Calculated results with some random noise added

With approximate HSE06, we obtain for vacancy-mediated Si_Zn (V_Zn partner) [0] in zinc-blende ZnS a migration enthalpy (in all three dimensions) of 2.25 eV.

Calculations on the B_Si-V_Si pair in charge state -2 in 4H-SiC (unpaired electrons: 3) with approximate HSE06 yield a migration enthalpy (within the (0 0 1) plane) of 3.4 eV.

With approximate r2SCAN, we obtain for vacancy-assisted S on O sites (with V_O) carrying total charge +2 in SnO (tetragonal) a kinetic barrier to long-range diffusion (within the (0 0 1) plane) of 0.84 eV.

Calculations on Ni atom at an interstitial site carrying total charge +2 in HfO2 (polar orthorhombic, unpaired electrons: 2) with approximate r2SCAN yield a migration barrier (along [0 0 1]) of 2.26 eV.

Calculations on vacancy-assisted Ge on Ti sites (with V_Ti) in hcp Ti with approximate r2SCAN yield a diffusion barrier (within the (0 0 1) plane) of 0.95 eV.

With approximate r2SCAN, we obtain for the +1 state of the interstitial Co atom in GaP (F-43m) (zinc-blende, unpaired electrons: 2) a kinetic barrier to long-range diffusion (in all three dimensions) of 0.85 eV.

Calculations on Pd migration by the interstitial mechanism in SrTiO3 (I4/mcm) (tetragonal, charge +2) with approximate r2SCAN yield a long-range migration barrier (in all three dimensions) of 2.8 eV.

Calculations on diffusing B interstitials in the -1 charge state in hafnon, HfSiO4 with approximate r2SCAN yield a diffusion barrier (along [0 1 0]) of 1.48 eV.

Calculations on Fe_i^+3 in HfZrO4 (Pc) (ordered ferroelectric, unpaired electrons: 1) with approximate r2SCAN (remark: If the spin changes on the way, to 3 unpaired electrons, the barrier in r2SCAN in the smaller cell could be as low as 2.37 eV; If the spin changes on the way, to 5 unpaired electrons, the barrier in r2SCAN could be as low as 2.23 eV; If the spin changes on the way, to 5 unpaired electrons, the barrier in HSE06 could be as low as 2.06 eV) yield a migration barrier (along [1 0 0]) of 3.27 eV.

Calculations on migration of interstitial helium in YOF (R-3m) (rhombohedral, charge 0) with approximate HSE06 yield a migration barrier (within the (0 0 1) plane) of 2.04 eV.

With approximate r2SCAN, we obtain for H atom at an interstitial site [+1] in Cu2O (Pn-3m) (cuprite) a rate-limiting migration barrier (in all three dimensions) of 0.42 eV.

Calculations on Br migration by the interstitial mechanism in InGaZnO4 (P2/m) (ordered crystalline, charge +1) with approximate r2SCAN yield a diffusion barrier (along [0 1 0]) of 1.08 eV.

Calculations on Cl_O with a neighbouring V_O in the +3 charge state in zircon, ZrSiO4 with approximate r2SCAN yield a diffusion barrier (in all three dimensions) of 2.86 eV.

Calculations on Sn migration by the interstitial mechanism in SiGe (F-43m) (ordered zinc-blende, charge 0) with approximate r2SCAN yield a kinetic barrier to long-range diffusion (in all three dimensions) of 1.23 eV.

With approximate r2SCAN, we obtain for Re_Ni–V_Ni pair in Ni (Fm-3m) (fcc) an energy barrier for diffusion (excluding formation) (in all three dimensions) of 2.08 eV.

Calculations on the +2 state of the interstitial Hf atom in Al2O3 (θ-phase) with approximate HSE06 (remark: r2SCAN's barrier changed by +0.30 eV from the smaller supercell to the larger, so it may not be converged in the cell's size) yield a migration barrier (along [0 1 0]) of 2.96 eV.

With approximate r2SCAN, we obtain for migration of interstitial Mn in Si (Fd-3m) (diamond-cubic, charge 0, unpaired electrons: 3) (remark: The lowest form's or the saddle's largest moves, in the smaller cell and then in HSE06, add up to over 0.8 Å, so HSE06's value is less sure) a kinetic barrier to long-range diffusion (in all three dimensions) of 1.14 eV.

Calculations on the +4 state of Zr(i) in GaN (wurtzite) with approximate r2SCAN (remark: In r2SCAN a form with the displaced host atom further from the guest, or the host further rearranged, lies up to 0.2 eV below the lowest compact form) yield an activation energy for migration (within the (0 0 1) plane) of 1.47 eV.

Calculations on Cl substituting O and migrating via a O vacancy in charge state +3 in Y3Al5O12 (Ia-3d) (garnet) with approximate HSE06 yield a kinetic barrier to long-range diffusion (in all three dimensions) of 2.63 eV.

Calculations on interstitial O diffusion in CdTe (F-43m) (zinc-blende, charge 0) with approximate r2SCAN yield an energy barrier for diffusion (excluding formation) (in all three dimensions) of 0.93 eV.

With approximate r2SCAN, we obtain for the -2 state of the Ni_Ca–V_Ca complex in fluorite CaF2 (unpaired electrons: 2) a migration barrier (in all three dimensions) of 1.54 eV.

With approximate r2SCAN, we obtain for interstitial vanadium diffusion in zinc blende GaAs (doubly positive, unpaired electrons: 3) a migration barrier for 3D diffusion of 1.59 eV.

With approximate r2SCAN, we obtain for Fe migration by the interstitial mechanism in WS2 (P63/mmc) (bulk 2H, charge 0, unpaired electrons: 2) a migration energy (within the (0 0 1) plane) of 1.03 eV.